Surrogate-model predictions

ML-estimated DFT-HSE06 run on polar orthorhombic hafnium dioxide [Pca21], manganese in an interstitial position next to strontium on the hafnium site finished: binding energy for Sr_Hf⁻ + Mn_i⁴⁺ → (Sr_Hf–Mn_i)³⁺ (energy released on pairing) = 2.09 eV
surrogate DFT-HSE06 run on 4H-carborundum, zinc on the carbon site next to a silicon antisite on the carbon site finished: binding energy for neutral pair from neutral constituents (energy released on pairing) = 0.85 eV
ML-DFT-HSE06 run on β-Ga2O3 [C2/m], Ag on Ga's site next to interstitial H finished: binding energy for Ag_Ga⁻ + H_i⁺ → (Ag_Ga–H_i)⁰ (energy released on pairing) = 1.01 eV
ML-estimated DFT-HSE06 run on elemental silicon-I, copper in an interstitial position next to a substitutional barium atom finished: binding energy for Ba_Si⁺ + Cu_i⁺ → (Ba_Si–Cu_i)²⁺ (energy released on pairing) = 0.49 eV